Estimates for ideal, clean interfaces

Compound	Functional	Remark	Result
cubic TiN(100) grown on chalcopyrite MgGeP2(001)	estimated r2SCAN+rVV10	this method failed a lab check: work of separation	work of separation (WoS) 1.13 J/m2
L12 CuAu3(100) grown on cubic ScAuSn(100)	estimated r2SCAN+rVV10	this method failed a lab check: work of separation	work of separation (WoS) 2.64 J/m2
hexagonal Tm(0001) grown on hexagonal PbI2(0001) [4H polytype]	estimated r2SCAN+rVV10	this method failed a lab check: work of separation	work of separation (WoS) 1.38 J/m2
CsCl-type YbIn(100) grown on orthorhombic Pd3B(001)	estimated r2SCAN+rVV10	-	work of separation (WoS) 2.91 J/m2
tetragonal CuInSe2(110) grown on α-GaGeTe(0001)	estimated r2SCAN+rVV10	-	work of separation (WoS) 0.21 J/m2
hexagonal WC(11-20) grown on tetragonal TaTe4(100)	estimated r2SCAN+rVV10	-	work of separation (WoS) 1.49 J/m2
orthorhombic Pd7Se4(010) grown on perovskite Ti3AlC(110)	estimated r2SCAN+rVV10	-	work of separation (WoS) 4.9 J/m2
cubic KCl(100) grown on cubic BaF2(111)	estimated r2SCAN+rVV10	-	work of separation (WoS) 0.24 J/m2
Pb(001) coating on rutile-structured TiO2(100)	estimated r2SCAN+rVV10	this method failed a lab check: a work of adhesion's change between two substrates	interfacial cleavage energy 0.44 J/m2
monoclinic ZrS3(001) grown on rhombohedral Sb2Te2Se(0001)	estimated r2SCAN+rVV10	-	work of separation (WoS) 0.29 J/m2
P4/mmm FePd(001) on P63/mmc PdTe(10-10)	estimated r2SCAN+rVV10	-	work of separation (WoS) 2.62 J/m2
Pm-3m PdCu3(110) on Pnma LaYO3(001)	estimated r2SCAN+rVV10	this method failed a lab check: work of separation	work of separation (WoS) 1.42 J/m2
cubic LaMg(100) grown on monoclinic CuAl(10-1)	estimated r2SCAN+rVV10	-	work of separation (WoS) 2.72 J/m2
orthorhombic SrRuO3(010) grown on kesterite Cu2ZnSnS4(100)	estimated r2SCAN+rVV10	this method failed a lab check: work of separation	work of separation (WoS) 1.35 J/m2
Imm2 Cu2GeTe3(010) on Fm-3m Co(111)	estimated r2SCAN+rVV10	-	work of separation (WoS) 1.68 J/m2
C2/m TaSb2(001) on I4/mmm KAgO(110)	estimated r2SCAN+rVV10	this method failed a lab check: work of separation	work of separation (WoS) 2.53 J/m2
Pm-3m CsPbCl3(100) on Pm-3m TlBr(100)	estimated r2SCAN+rVV10	-	work of separation (WoS) 0.39 J/m2
hexagonal Sc5Ge3(10-10) grown on cubic LaMg(110)	estimated r2SCAN+rVV10	-	work of separation (WoS) 2.08 J/m2
AgMg(110) coating on KBr(110)	estimated r2SCAN+rVV10	this method failed a lab check: a work of adhesion's change between two substrates	interfacial cleavage energy 0.33 J/m2
P63/mmc AgAlO2(10-10) on Pm-3m BaSnO3(110)	estimated r2SCAN+rVV10	-	work of separation (WoS) 1.04 J/m2
tetragonal TiAl3(001) grown on L12 VRh3(100)	estimated r2SCAN+rVV10	-	work of separation (WoS) 5.99 J/m2
cubic MgAg(100) grown on cubic MgSe(100)	estimated r2SCAN+rVV10	this method failed a lab check: work of separation	work of separation (WoS) 0.71 J/m2
CrB-type NiB(111) grown on monoclinic ZnV2O6(001)	estimated r2SCAN+rVV10	this method failed a lab check: work of separation	work of separation (WoS) 0.87 J/m2
Pnma CuSbS2(001) on Fddd RuGa2(010)	estimated r2SCAN+rVV10	-	work of separation (WoS) 1.36 J/m2
V(110) on ZrC(110) (rock salt structure)	estimated r2SCAN+rVV10	this method has passed no lab check, and failed one on pairs that react	interfacial cleavage energy 4.99 J/m2
tetragonal NbTe4(110) grown on rhombohedral Ba2PCl(10-14)	estimated r2SCAN+rVV10	this method failed a lab check: work of separation	work of separation (WoS) 0.63 J/m2
α-Pt2Si(101) grown on bcc W(100)	estimated r2SCAN+rVV10	-	work of separation (WoS) 4.09 J/m2
cubic LaRh2(100) grown on hexagonal TiSe(10-10)	estimated r2SCAN+rVV10	-	work of separation (WoS) 2.11 J/m2
cubic LaTe(100) grown on fcc Ag(100)	estimated r2SCAN+rVV10	-	work of separation (WoS) 1.19 J/m2
rhombohedral CsGeI3(11-20) grown on cubic NaBr(100)	estimated r2SCAN+rVV10	-	work of separation (WoS) 0.17 J/m2
cubic LiBr(110) grown on orthorhombic Ca3AsN(100)	estimated r2SCAN+rVV10	-	work of separation (WoS) 0.7 J/m2
hexagonal NiSb(0001) grown on hexagonal Hf3Al3C5(0001)	estimated r2SCAN+rVV10	-	work of separation (WoS) 3.58 J/m2